crystal, space group, case, theory, remark, result
H impurity in Mo at T = 800 K, -, -, ML-r2SCAN meta-GGA, -, Gibbs energy of GB segregation -0.81 eV
Y3InSe6, Cmc21, "Se vacancy (V_Se) diffusion, ion charge: -2, path: the easiest", ML-HSE06 on a learned potential's paths, -, migration barrier 1.06 eV
"CaIn2P2(0001)/GaAs(100), coincidence cell 2", -, -, ML-r²SCAN+rVV10, this method failed a lab check, separation work 1.77 J/m²
melt-quenched amorphous Al2O3-doped WO3 (14.3 mol% Al2O3), -, -, ML-r²SCAN+rVV10, a learned potential made the glass, energy of formation ΔEf -2.40 eV per atom
LiHg2AlSe4, I-42m, -, ML-r2SCAN meta-GGA, -, r2SCAN-calculated ε_inf 7.04
"Al0.625In0.375N/Al0.875In0.125N heterostructure, pseudomorphic on GaN(0001)", -, -, ML-HSE06 + spin-orbit coupling, this method failed a lab check, conduction band offset of In0.125Al0.875N with respect to In0.375Al0.625N 1.07 eV
melt-quenched amorphous La0.71Si0.24Ti0.05O1.2N0.3, -, -, ML-r2SCAN meta-GGA, a learned potential made the glass, predicted Eg including tail states 3.02 eV
Zr3NiRh2(010) surface, Cmmm, -, ML-r2SCAN meta-GGA, -, surface energy σ 1.55 J/m²